Estimates, from a fitted model

For each compound: ML-estimated ε_0; ML-estimated tensile modulus [gigapascals]; ML-estimated band-gap energy [electron volts]; ML-estimated thermal conductivity [W m⁻¹ K⁻¹]; ML-estimated Debye temperature [K]
Pb0.3Cd0.7F2 12.2 74 5.96 1.44 276
Zr0.68Ti0.32PbO3 (P4mm) 192 113 3.66 1.47 317
Sr0.6Mn0.4Cl2 8.0 34.1 5.09 1.08 232
LiAgMoO4 8.0 43.4 3.32 1.18 258
Ba2Nd0.036Nb0.25V0.75InO6.054 21.9 160 2.91 2.29 413
ErCuTe2PO6 10.6 78 2.40 1.87 288
Cs2H6C12N18O 4.95 17.3 3.02 2.80 245
Pr2CoMnO6 18.1 169 1.22 2.59 406
Mg2As2H10CCl2O11 5.8 40.7 5.38 1.31 358
Tb0.7Sm0.3FeO3 25.6 213 1.92 3.63 485
GeH6RuO6 7.8 89 2.54 2.24 480
Ba1.92Ga0.04Ce0.04CoGe1.99Ti0.01O7 9.3 90 3.27 2.09 354
Sr3CaNb2O9 32.8 177 3.88 2.12 464
Ba2Ho0.7Tb0.3NbCe0.018O6.036 40.6 202 3.77 2.34 430
Na0.9Ag1.1MoO4 8.3 46.6 3.36 1.20 257
FeGe6O13 9.5 124 3.47 6.1 469
Ca3LaNb3O12 (R-3m) 34.7 170 4.30 1.37 478
Rh0.06Al1.94NiO4 8.2 227 3.11 7.8 682
RbAl2AgO4 8.4 87 3.71 2.28 367
Sr4LaB3O10 11.2 95 5.86 1.48 399
Ca2DyTaO6 25.1 203 4.56 2.36 464
La4Cu2Te2P2O17 12.1 101 3.07 1.71 359
ScLu2ClO4 11.9 136 5.80 4.61 359
TbTiNb7O21 57 167 3.28 1.66 474